* Ba3La2Th2CrO11 (Pc): ML-r2SCAN+U and HSE06 static dielectric constant 27.3
* ScAl3SnPO10 (P2_1/c): ML-r2SCAN0 static dielectric constant 10.3
* BaAg2HfSe4 (I222): ML-r2SCAN and r2SCAN+rVV10 static dielectric constant 12.9
* BiCrO3 (P-1): ML-r2SCAN+U and HSE06 static dielectric constant 28.2
* Ac2Mn2O3Se2 (Cc): ML-r2SCAN and PBEsol+U static dielectric constant 21.1
* Ti2Tl4Co3Cu3O12 (R-3m): ML-r2SCAN and HSE06 static dielectric constant 27.8
* Cd2GdNbO6 (Pnnm): ML-r2SCAN static dielectric constant 37.0
* BeZnSi2As4 (I-4): ML-r2SCAN and r2SCAN+rVV10 static dielectric constant 11.5
* Cs2MgBeZn3Cd3As6 (I212121): ML-r2SCAN and r2SCAN+rVV10 static dielectric constant 17.9
* Sr2Mn9CoSi14O43 (R-3m): ML-r2SCAN+U, with HSE06's ε∞ static dielectric constant 10.0
* La2CuRuO6 (R-3): ML-r2SCAN+U and HSE06 static dielectric constant 26.7
* LaY7O12 (C2/c): ML-PBE0 static dielectric constant 13.7
* Y15Mn5Al3In2S35 (P-1): ML-r2SCAN and HSE06 static dielectric constant 15.0
* Mg4P6N12S (I-43m): ML-r2SCAN static dielectric constant 7.2
* Cs2ZrBr6 (P4): ML-r2SCAN static dielectric constant 7.3
* Tl2MgMnF6 (Fm-3m): ML-r2SCAN+U and HSE06 static dielectric constant 24.0
* La2MgGeO6 (P21/c): ML-r2SCAN+U static dielectric constant 22.5
* MgCaSi2P4 (I-4): ML-r2SCANh static dielectric constant 13.2
* RbFe3H6S2O14 (R-3m): ML-r2SCAN+U and HSE06 static dielectric constant 8.3
* LaInO3 (Cmcm): ML-r2SCAN static dielectric constant 21.0
* ordered Mg0.5Zn0.5O (Ibam): ML-r2SCAN static dielectric constant 8.1
* Sc(HGeO2)3 (R-3c): ML-r2SCAN and r2SCAN+rVV10 static dielectric constant 6.8
* Ni2SnO4 (Fddd): ML-r2SCAN static dielectric constant 10.7
* Cd3V2O8 (Cmce): ML-r2SCANh static dielectric constant 11.3